Compound  Space group  Method  Remark  top zone-centre optical mode [cm-1]
PdRbKS₂O₈  P-1  ML-r2SCAN meta-GGA  without LO-TO splitting  1247
ordered Sc₀.₁₂₅Al₀.₈₇₅N  P3m1  ML-r2SCAN meta-GGA  without LO-TO splitting  796
YLuCs₂Si₂S₈  C2  ML-r2SCAN meta-GGA  without LO-TO splitting  578
S2O5  R-3m  ML-r2SCAN+D4  without LO-TO splitting  1406
ScGdCaO₄  P4₂/mbc  ML-r2SCAN meta-GGA  without LO-TO splitting  690
Cu₂Na₂Si₄O₁₁  P-1  ML-HSE06 hybrid DFT  without LO-TO splitting  1160
Cu4Si5O6  P-3  ML-r2SCAN meta-GGA  without LO-TO splitting  1020
ZnLi₂Ba₅O₁₀  P4₂/mnm  ML-r2SCAN meta-GGA  without LO-TO splitting  844
Rh₃In₁₀Y₁₂S₃₆  C2/m  ML-r2SCAN meta-GGA  without LO-TO splitting  370
Bi₂FeZr₆  P-62m  ML-r2SCAN meta-GGA  without LO-TO splitting  218
SnV₄As₂O₁₅  Fdd2  ML-r2SCAN+U  without LO-TO splitting  1063
CuURb₃Br₄Cl₅  P2₁/c  ML-r2SCAN meta-GGA  without LO-TO splitting  289
C₆H₅BKN₃  P-1  ML-r2SCAN meta-GGA  without LO-TO splitting  3287
GePN₃  P2₁  ML-r2SCAN meta-GGA  without LO-TO splitting  1232
K₃GeTe₃  C2/m  ML-r2SCAN+rVV10  without LO-TO splitting  252
WMoCo₂Sm₂Na₂O₁₂  P2₁  ML-r2SCAN+U  without LO-TO splitting  836